Machine-learning estimates, not calculations

Task: estimate the surrogate HSE06 result for the (Be_Si + As_O) complex in α-quartz SiO2.
Answer: pair binding energy (positive = bound) for (As_O-Be_Si)[-] from As_O[0] + Be_Si[-] 3.6 eV

Q: What does ML-predicted HSE06 give for boron at the copper position next to zirconium at the copper position in cuprite dicopper oxide?
A: The pair binding energy (positive = bound) for neutral defects is 0.09 eV.

Task: estimate the ML-estimated HSE06 result for Ga on Zr's site next to interstitial Mn in monoclinic ZrO2 (space group P21/c).
Answer: pair binding energy (positive = bound) for neutral defects 3.71 eV

Q: What does estimated HSE06 give for the (Te_O + F_O) complex in corundum (Al2O3)?
A: The pair binding energy (positive = bound) for (F_O-Te_O)[3+] from F_O[+] + Te_O[2+] is -0.21 eV.

Task: estimate the ML-estimated HSE06 result for the (Ni_i + Cl_C) complex in 3C-SiC.
Answer: pair binding energy (positive = bound) for (Cl_C-Ni_i)[3+] from Cl_C[3+] + Ni_i[0] 0.09 eV

Task: estimate the surrogate HSE06 result for the (C_i + Mo_Ga) complex in wurtzite GaN.
Answer: pair binding energy (positive = bound) for p-type limit, E_F = E_v -2.21 eV

Q: What does ML-HSE06 give for the (Be_i + Mg_Ga) complex in monoclinic Ga2O3?
A: The pair binding energy (positive = bound) for (Mg_Ga-Be_i)[+] from Mg_Ga[-] + Be_i[2+] is 1.16 eV.

Task: estimate the ML-HSE06 result for Zn on In's site next to interstitial Cu in bixbyite In2O3 (space group Ia-3).
Answer: pair binding energy (positive = bound) for (Zn_In-Cu_i)[+] from Zn_In[-] + Cu_i[2+] 1.54 eV

Q: What does estimated HSE06 give for the (Sr_Si + O_N) complex in beta-Si3N4 (space group P63/m)?
A: The pair binding energy (positive = bound) for (O_N-Sr_Si)[2+] from O_N[+] + Sr_Si[+] is 1.19 eV.

Q: What does ML-estimated HSE06 give for the (Re_Ga + P_Ga) complex in zinc-blende GaP (space group F-43m)?
A: The pair binding energy (positive = bound) for (P_Ga-Re_Ga)[+] from P_Ga[+] + Re_Ga[0] is 0.47 eV.

Q: What does ML-estimated HSE06 give for the (Mg_Si + Li_Si) complex in diamond cubic Si (space group Fd-3m)?
A: The pair binding energy (positive = bound) for neutral defects is 2.08 eV.

Task: estimate the estimated HSE06 result for the (Sb_Ga + F_As) complex in zinc-blende GaAs.
Answer: pair binding energy (positive = bound) for (F_As-Sb_Ga)[2+] from F_As[0] + Sb_Ga[2+] 1.04 eV

Task: estimate the surrogate HSE06 result for N on O's site next to Zn on Ga's site in InGaZnO4 (space group P2/m) (an ordered alloy).
Answer: pair binding energy (positive = bound) for E_F = E_v + E_g/2 0.47 eV

Q: What does ML-estimated HSE06 give for the (Si_Mo + C_S) complex in molybdenite (MoS2) (space group P63/mmc)?
A: The pair binding energy (positive = bound) for neutral defects is 0.81 eV.

Task: estimate the estimated HSE06 result for Be on Hf's site next to W on Hf's site in monoclinic HfO2 (space group P21/c).
Answer: pair binding energy (positive = bound) for neutral defects 4.89 eV

Q: What does surrogate HSE06 give for the complex formed by substitutional vanadium and substitutional S in diamond (C)?
A: The pair binding energy (positive = bound) for neutral defects is 2.24 eV.

Q: What does estimated HSE06 give for the (Cr_i + Ga_Al) complex in 2H-AlN?
A: The pair binding energy (positive = bound) for (Ga_Al-Cr_i)[0] from Ga_Al[0] + Cr_i[0] is 0.19 eV.

Q: What does ML-estimated HSE06 give for the (Ge_B + F_As) complex in zinc-blende BAs?
A: The pair binding energy (positive = bound) for n-type limit, E_F = E_c is 2.41 eV.

Task: estimate the ML-predicted HSE06 result for Ca on Hf's site next to In on Zr's site in HfZrO4 (space group Pc) (an ordered alloy).
Answer: pair binding energy (positive = bound) for (Ca_Hf-In_Zr)[0] from Ca_Hf[0] + In_Zr[0] 0.65 eV

Task: estimate the ML-predicted HSE06 result for the (Mn_i + Cu_i) complex in zinc-blende SiGe (an ordered alloy).
Answer: pair binding energy (positive = bound) for neutral defects 0.96 eV

Q: What does ML-estimated HSE06 give for the (N_Ge + Be_Ge) complex in diamond-cubic Ge (space group Fd-3m)?
A: The pair binding energy (positive = bound) for n-type limit, E_F = E_c is 0.22 eV.

Task: estimate the ML-HSE06 result for the (W_i + Ag_W) complex in 2H-WSe2.
Answer: pair binding energy (positive = bound) for E_F = E_v + E_g/2 2.23 eV